Surrogate-model predictions

Within ML-predicted r2SCAN+rVV10, rhombohedral Y2C(10-14) deposited on cubic Ta(110) is found to have a work of separation of 2.69 J/m².

Within ML-predicted r2SCAN+rVV10, P63/mmc Ti2GaC(0001) on Fd-3m HfMo2(111) is found to have a work of separation of 5.48 J/m².

Within ML-predicted r2SCAN+rVV10, orthorhombic Co2Si(101) deposited on hexagonal NbSi2(0001) is found to have a work of separation of 4.69 J/m².

trigonal Ho2O2Se(0001) deposited on orthorhombic InVO4(010) was studied in ML-predicted r2SCAN+rVV10, where its work of separation equals 1.01 J/m².

Within ML-predicted r2SCAN+rVV10, P6/mmm SrPd5(0001) on P-3m1 CaI2(0001) (remark: this method failed a lab check: work of separation) is found to have a work of separation of 0.61 J/m².

Within ML-predicted r2SCAN+rVV10, Li(110) deposited on KBr(110) (rock salt type) (remark: this method failed a lab check: a work of adhesion's change between two substrates) is found to have a work of separation of 0.36 J/m².

Co(0001) deposited on WB(112) (α-MoB type) was studied in ML-predicted r2SCAN+rVV10 (remark: this method has passed no lab check, and failed one on pairs that react), where its work of separation equals 4.32 J/m².

hexagonal WC(10-10) deposited on cubic Fe3Al(100) was studied in ML-predicted r2SCAN+rVV10, where its work of separation equals 6.06 J/m².

Within ML-predicted r2SCAN+rVV10, Ni(111) deposited on MgWO4(010) (wolframite type) (remark: this method failed a lab check: a work of adhesion's change between two substrates) is found to have a work of separation of 0.89 J/m².

Within ML-predicted r2SCAN+rVV10, hexagonal LiPd(10-10) deposited on tetragonal ZrS(001) is found to have a work of separation of 1.73 J/m².

Ca(001) on ZnTiO3(0001) (ilmenite structure) was studied in ML-predicted r2SCAN+rVV10 (remark: this method failed a lab check: a work of adhesion's change between two substrates), where its work of separation equals 2.13 J/m².

NiAl(110) deposited on NaTaO3(001) (orthorhombic perovskite type) was studied in ML-predicted r2SCAN+rVV10 (remark: this method failed a lab check: a work of adhesion's change between two substrates), where its work of separation equals 1.06 J/m².

cubic Fe(110) deposited on rhombohedral LiNbO3(11-20) was studied in ML-predicted r2SCAN+rVV10 (remark: this method failed a lab check: work of separation), where its work of separation equals 2.1 J/m².

Within ML-predicted r2SCAN+rVV10, cubic Al(100) deposited on cubic ThN(100) is found to have a work of separation of 1.82 J/m².

Within ML-predicted r2SCAN+rVV10, hexagonal HfB2(10-11) deposited on orthorhombic TaB(010) is found to have a work of separation of 5.19 J/m².

Within ML-predicted r2SCAN+rVV10, Pa-3 PdAs2(110) on Pnma LaYO3(100) (remark: this method failed a lab check: work of separation) is found to have a work of separation of 1.11 J/m².

tetragonal TaMoN(001) deposited on cubic Li(110) was studied in ML-predicted r2SCAN+rVV10, where its work of separation equals 1.58 J/m².

Fm-3m Pd(111) on Fm-3m LaSe(100) was studied in ML-predicted r2SCAN+rVV10, where its work of separation equals 3.01 J/m².

orthorhombic GeF2(101) deposited on orthorhombic BeSiN2(010) was studied in ML-predicted r2SCAN+rVV10, where its work of separation equals 1.35 J/m².

P6/mmm TiB2(10-11) on F-43m GaSb(110) was studied in ML-predicted r2SCAN+rVV10 (remark: this method failed a lab check: work of separation), where its work of separation equals 1.57 J/m².

tetragonal ZnSiAs2(110) deposited on rhombohedral MgAl2Se4(0001) was studied in ML-predicted r2SCAN+rVV10, where its work of separation equals 0.18 J/m².

Within ML-predicted r2SCAN+rVV10, tetragonal NbTe4(110) deposited on hexagonal MoP(10-10) is found to have a work of separation of 0.57 J/m².

Within ML-predicted r2SCAN+rVV10, cubic GeTe(110) deposited on hexagonal InN(11-20) is found to have a work of separation of 1.06 J/m².

Within ML-predicted r2SCAN+rVV10, Pm-3m FeNi3(111) on P-4m2 InGaSb2(100) [zincblende (110)] (remark: this method failed a lab check: work of separation) is found to have a work of separation of 2.22 J/m².

Within ML-predicted r2SCAN+rVV10, cubic ThTe(110) deposited on hexagonal NbSe2(0001) is found to have a work of separation of 1.84 J/m².

Within ML-predicted r2SCAN+rVV10, rhombohedral CaPtF6(11-20) deposited on orthorhombic LaAsTe(001) is found to have a work of separation of 1.72 J/m².

tetragonal FeNi(101) deposited on cubic Mo3Si(100) was studied in ML-predicted r2SCAN+rVV10, where its work of separation equals 4.39 J/m².

Pt3Sn(111) deposited on Li2O(111) (antifluorite type) was studied in ML-predicted r2SCAN+rVV10 (remark: this method failed a lab check: a work of adhesion's change between two substrates), where its work of separation equals 0.72 J/m².

Cmcm TaB(010) on C2/m SrBi2O4(100) was studied in ML-predicted r2SCAN+rVV10 (remark: this method failed a lab check: work of separation), where its work of separation equals 2.05 J/m².

Within ML-predicted r2SCAN+rVV10, hexagonal NbGe2(10-10) deposited on cubic ZnSe(110) (remark: this method failed a lab check: work of separation) is found to have a work of separation of 1.12 J/m².

cubic PrB6(111) deposited on tetragonal PdHg(101) was studied in ML-predicted r2SCAN+rVV10, where its work of separation equals 1.82 J/m².

Within ML-predicted r2SCAN+rVV10, cubic YN(100) deposited on hexagonal BaNiO3(11-20) is found to have a work of separation of 1.26 J/m².